Provenance: each value below was estimated by a machine-learned model emulating the named method, and none was calculated or measured. Some random noise has been added.

We consider Ru(0001) bonded to α-cristobalite-type SiO2(101) with 12.2 atoms/nm² of Cl in between (remark: not checked against measurements), for which the surrogate r2SCAN work of adhesion (energy per area to part the interface into relaxed surfaces, leaving the impurity where the energy is lower) is 0.05 J/m².
Applied to Pt(001) on Pd2Si(11-21) (Fe2P structure) with a sheet density of 9.4e14 Zr atoms per cm² where the two meet (remark: this method has passed no lab check, and failed one on pairs that react), surrogate r2SCAN+rVV10 gives the relaxed separation work as 4.06 J/m2.
For the work of separation (relaxed separated slabs minus the joined interface, per unit area, with the impurity on its preferred side) of a film of Nb(110) on Ta-ended TaN(0001) (tungsten carbide structure) with 1.3e15 Mn atoms per square centimetre at the interface (remark: not checked against measurements), surrogate r2SCAN yields 5.0 J/m2.
For a single As atom replacing N as a nearest neighbour of the S interstitial in orthorhombic Si2N2O, the neutral binding energy (referenced to the two isolated neutral defects, positive if pairing is favoured) expected from surrogate HSE06 is 1.2 eV.
For an interface between amorphous Hf0.6Mg0.4O1.6 and Si(001) containing an extra Hf atom between lattice sites (remark: an idealized interface; a learned potential made the glass), surrogate r2SCAN gives the best-site segregation energy (interface minus semiconductor interior) as -2.32 eV.
This section concerns a vacancy decorated with two Se and one In on adjacent substitutional sites in germanium, whose total neutral-cluster binding energy in surrogate HSE06 is 5.6 eV.
The binding energy (neutral pair relative to its separate neutral parts, positive if bound) obtained with surrogate HSE06 for Ca occupying one Ge site in the first coordination shell of Cd occupying one Ge site in SiGe is 1.1 eV.
The surrogate HSE06 functional places the defect-pair binding energy (all species neutral, positive for attraction) for the Be-on-Si substitution immediately neighbouring interstitial Ag in Si at 2.2 eV.
Density functional theory with surrogate r2SCAN puts the work of separation after relaxation for Pb(111)/Ti-ended Mn5Si3-type Ti5Si3(10-11) with H at an areal density of 5.7 nm^-2 between film and substrate (remark: not checked against measurements) at about 1.2 J/m2.
For a system consisting of an extra vanadium atom between lattice sites placed at the VB-on-Ge(001) interface (remark: an idealized interface), the surrogate r2SCAN bulk-to-interface segregation energy is about -3.9 eV.
Note that the surrogate r2SCAN segregation energy (minimum dopant energy over interface sites minus its energy within the semiconductor) for Be occupying one Si site placed at the YRh-on-Si(111) interface (remark: an idealized interface) is -1.7 eV.
In the surrogate HSE06 description of Ga substituting for La and an interstitial B atom in adjacent positions in the LaAlO3 (R-3c) lattice (remark: all defects neutral), the pair binding energy is about 4.7 eV.
The minimum segregation energy (interface minus semiconductor interior, at the most favourable site) for a single Hf interstitial in the interfacial region of BaGe6 (relaxed from COD 4341768)/Si(001) (remark: an idealized interface), according to surrogate r2SCAN, is about -2.3 eV.
The surrogate HSE06 functional places the neutral binding energy (referenced to the two isolated neutral defects, positive if pairing is favoured) for Br on the O sublattice and one Cr atom in place of a host Sn atom on neighbouring sites in rutile SnO2 at 3.17 eV.
